* monoclinic AgGa(SO₄)₂ (space group C2/m): ML-r²SCAN E_CB2 − E_CB1 2.26 eV
* monoclinic CsAgBe₂F₆ (space group C2/c): ML-r²SCAN E_CB2 − E_CB1 1.94 eV
* triclinic S₁₅H₉NSe₂ (space group P-1): ML-r2SCAN+rVV10 E_CB2 − E_CB1 0.04 eV
* Sr3LaBiS6 (space group R-3c): ML-r2SCAN+rVV10 E_CB2 − E_CB1 0.02 eV
* orthorhombic Ba₃H₂Si₂O₆ (space group Pmn2₁): ML-r2SCAN+rVV10 E_CB2 − E_CB1 0.05 eV
* orthorhombic Nd₂SiS₅ (space group Pbam): ML-r²SCAN E_CB2 − E_CB1 0.39 eV
* monoclinic RbThReN₄ (space group P2₁/m): ML-r²SCAN E_CB2 − E_CB1 0.31 eV
* K2Mg3Cl8 (space group C2/m): ML-r2SCAN+rVV10 E_CB2 − E_CB1 1.28 eV
* C3H6Br2Cu2N6 (space group P21/m): ML-r2SCAN+rVV10 E_CB2 − E_CB1 0.26 eV
* CsNpOCl3 (space group Ama2): ML-r2SCAN+rVV10 E_CB2 − E_CB1 0.04 eV
* monoclinic NaLi₃S₂ (space group P2₁/m): ML-r2SCAN+rVV10 E_CB2 − E_CB1 0.60 eV
* CsRbAg2Cl4 (space group I222): ML-r2SCAN+rVV10 E_CB2 − E_CB1 1.85 eV
* triclinic C₁₈H₂₈Br₂ (space group P-1): ML-r2SCAN+rVV10 E_CB2 − E_CB1 0.25 eV
* C15H17Br3O4 (space group P-1): ML-r2SCAN+rVV10 E_CB2 − E_CB1 0.05 eV
* SrO2 (space group Pnma): ML-r²SCAN E_CB2 − E_CB1 0.10 eV
* K2MgB4N4H20 (space group I41/a): ML-r²SCAN E_CB2 − E_CB1 0.30 eV
* rhombohedral K₂AlTl₆Ga₃Cu₄O₁₂ (space group R3): ML-r²SCAN E_CB2 − E_CB1 0.47 eV
* CaVTaO6 (space group C2/c): ML-r²SCAN E_CB2 − E_CB1 0.00 eV
* trigonal YInCdBr₆ (space group P312): ML-r2SCAN+rVV10 E_CB2 − E_CB1 0.68 eV
* SrCaGa2F10 (space group I4/mmm): ML-r²SCAN E_CB2 − E_CB1 1.23 eV
* monoclinic B₁₀As₅H₁₀Cl₂O₂ (space group P2/m): ML-r2SCAN+rVV10 E_CB2 − E_CB1 0.06 eV
* Ac3(SeO3)4F (space group P63): ML-r²SCAN E_CB2 − E_CB1 0.02 eV
* SiTeS (space group Pmn21): ML-r²SCAN E_CB2 − E_CB1 0.30 eV
* rhombohedral ScMg₃P₃ (space group R-3): ML-r2SCAN+rVV10 E_CB2 − E_CB1 0.11 eV
* orthorhombic yttrium oxyorthogermanate (space group Pnma): ML-r²SCAN E_CB2 − E_CB1 0.55 eV
* monoclinic Mg₂LaAgSe₄ (space group P2/m): ML-r2SCAN+rVV10 E_CB2 − E_CB1 0.51 eV
* K2SnP2O7 (space group P21/c): ML-r²SCAN E_CB2 − E_CB1 0.01 eV
* Sb18H16N2O6 (space group P-1): ML-r2SCAN+rVV10 E_CB2 − E_CB1 0.21 eV
* monoclinic Sr₃Ce₂ZrP₆ (space group C2/m): ML-r2SCAN+rVV10 E_CB2 − E_CB1 0.02 eV
* cubic KBa₃GeSe₃ (space group I-43m): ML-r2SCAN+rVV10 E_CB2 − E_CB1 0.15 eV
* cubic RhSc(CO₃)₂ (space group P2₁3): ML-r²SCAN E_CB2 − E_CB1 0.00 eV
* monoclinic Ta₃SbV₄O₂₀ (space group Pm): ML-r²SCAN E_CB2 − E_CB1 0.09 eV